{"compound": "AgGaSe2(103) covered by WC(10-10)", "method": "ML-r2SCAN+rVV10", "remark": "this method failed a lab check", "work of separation (WoS) [J m⁻²]": 1.31}
{"compound": "monoclinic Ta2SiO7(110) slab", "space_group": "C2", "method": "ML-r²SCAN", "ionization potential [eV]": 8.05}
{"compound": "monoclinic MnAg4Y3S8(001) slab", "space_group": "C2/m", "method": "ML-r2SCAN+rVV10", "ionization potential [eV]": 5.26}
{"compound": "amorphous N0.53B0.47", "method": "ML-r²SCAN", "remark": "a learned potential made the glass", "density [g/cm³]": 2.72}
{"compound": "CsLaNb2O7", "space_group": "P1", "system": "(03-1) surface", "method": "ML-r²SCAN", "surface energy γ [J m⁻²]": 0.70}
{"compound": "YNiSb(110)/BP(100) interface", "method": "ML-r2SCAN+rVV10 with HSE06 band edges", "valence-band edge of YNiSb above that of BP [eV]": 0.55}
{"compound": "tetragonal Ru2IrMo3Bi3O18", "space_group": "P4mm", "method": "ML-HSE", "estimated VBM–CBM gap [eV]": 0.56}
{"compound": "tetragonal ThRa2F8", "space_group": "I4/mmm", "method": "ML-r²SCAN", "mh* [m_e]": 6.5}
{"compound": "Tc3W on amorphous Al2O3", "method": "ML-r²SCAN", "remark": "a learned potential made the glass", "W_sep (unrelaxed) [J m⁻²]": 2.22}
{"compound": "monoclinic GaNi24Zn5O30", "space_group": "C2/m", "method": "ML-r2SCAN+U", "heat of formation [eV/atom]": -1.32}
{"compound": "monolayer WSSe (Se side down) on HfSiS", "method": "ML-r2SCAN+rVV10 with HSE06 band edges", "remark": "this method failed a lab check", "ΦBn [eV]": 1.48}
{"compound": "hexagonal CoYP", "space_group": "P6_3/mmc", "method": "ML-r²SCAN", "electron-phonon resistivity at 300 K [μΩ cm]": 38.4}
{"compound": "tetragonal Fe2LuP2", "space_group": "I4/mmm", "method": "ML-optB86b-vdW", "heat of formation [eV/atom]": -1.08}
{"compound": "monoclinic Sc15YO24", "space_group": "Pm", "method": "ML-r²SCAN", "conduction-band effective mass [m_e]": 1.63}
{"compound": "LaSc2N3", "space_group": "P-3", "method": "ML-r²SCAN", "heat of formation [eV/atom]": -1.81}
{"compound": "Ge0.4375Si0.5625–Ge0.25Si0.75 heterointerface on a (001) Si0.375Ge0.625 substrate", "method": "ML-HSE06 with spin–orbit coupling", "remark": "this method failed a lab check", "conduction-band edge of Si0.75Ge0.25 above that of Si0.5625Ge0.4375 [eV]": -0.18}